Task: estimate the ML-r²SCAN+rVV10 result for N-terminated Ti3AlN (001) covered by gold (111) (remark: this method failed a lab check).
Answer: work of adhesion (at most twice the metal's surface energy) 2.43 J/m²

Task: estimate the ML-r²SCAN+rVV10 result for Al(001) on PbF2(111) (fluorite structure) (remark: this method failed a lab check).
Answer: work of adhesion (at most twice the metal's surface energy) 0.67 J/m²

Q: What does ML-r²SCAN+rVV10 give for potassium bromide (110) covered by potassium (110) (remark: this method failed a lab check)?
A: The work of adhesion (at most twice the metal's surface energy) is 0.189 J/m².

Q: What does ML-r²SCAN+rVV10 give for boron oxide (01−11) covered by iridium (001) (remark: this method failed a lab check)?
A: The work of adhesion (at most twice the metal's surface energy) is 0.55 J/m².

Q: What does ML-r²SCAN+rVV10 give for lithium gallate (010) covered by vanadium (110) (remark: this method failed a lab check)?
A: The work of adhesion (at most twice the metal's surface energy) is 2.61 J/m².

Task: estimate the ML-r²SCAN+rVV10 result for vanadium nitride (110) covered by osmium (0001) (remark: this method failed a lab check).
Answer: work of adhesion (at most twice the metal's surface energy) 4.26 J/m²

Q: What does ML-r²SCAN+rVV10 give for anatase-type titanium dioxide (101) covered by lead (001) (remark: this method failed a lab check)?
A: The work of adhesion (at most twice the metal's surface energy) is 0.439 J/m².

Q: What does ML-r²SCAN+rVV10 give for K(110) on MoO2(−101) (tugarinovite structure) (remark: this method failed a lab check)?
A: The work of adhesion (at most twice the metal's surface energy) is 0.300 J/m².

Task: estimate the ML-r²SCAN+rVV10 result for sodium oxide (110) covered by calcium (111) (remark: this method failed a lab check).
Answer: work of adhesion (at most twice the metal's surface energy) 0.96 J/m²

Q: What does ML-r²SCAN+rVV10 give for lithium oxide (110) covered by lead (001) (remark: this method failed a lab check)?
A: The work of adhesion (at most twice the metal's surface energy) is 0.476 J/m².

Task: estimate the ML-r²SCAN+rVV10 result for MoSi-terminated trimolybdenum silicide (001) covered by silver (001) (remark: this method failed a lab check).
Answer: work of adhesion (at most twice the metal's surface energy) 2.48 J/m²

Q: What does ML-r²SCAN+rVV10 give for Hf-terminated strontium hafnate (010) covered by lanthanum (001) (remark: this method failed a lab check)?
A: The work of adhesion (at most twice the metal's surface energy) is 1.72 J/m².